# Properties predicted by machine learning for possibly hypothetical materials (not simulated directly)

Q: What does ML-r²SCAN+rVV10 shifted to the HSE06 gap give for orthorhombic BiSrK [P2₁2₁2₁]?
A: The refractive index n (λ → ∞) is 2.76.

Q: What does ML-r²SCAN shifted to the HSE06 gap give for orthorhombic CdLiCsH₄ [Cmcm]?
A: The refractive index n (λ → ∞) is 1.79.

Task: estimate the ML-r²SCAN+rVV10 shifted to the HSE06 gap result for triclinic HgIn₃Tl₃ScBr₁₆ [P1̄].
Answer: refractive index n (λ → ∞) 2.03

Q: What does ML-r²SCAN shifted to the HSE06 gap give for monoclinic WLi₃N₃ [Cc]?
A: The refractive index n (λ → ∞) is 2.28.

Q: What does ML-r²SCAN shifted to the HSE06 gap give for monoclinic Dy₂BaGe₃O₁₀ [P2₁/m]?
A: The refractive index n (λ → ∞) is 1.78.

Q: What does ML-r²SCAN+rVV10 shifted to the HSE06 gap give for orthorhombic CuYSe₂ [Pnma]?
A: The refractive index n (λ → ∞) is 2.75.

Task: estimate the ML-r²SCAN+U shifted to the HSE06 gap result for Ac2FeVO6 [R-3].
Answer: refractive index n (λ → ∞) 2.31

Task: estimate the ML-r²SCAN shifted to the HSE06 gap result for rhombohedral IrCaF₆ [R3̄].
Answer: refractive index n (λ → ∞) 1.579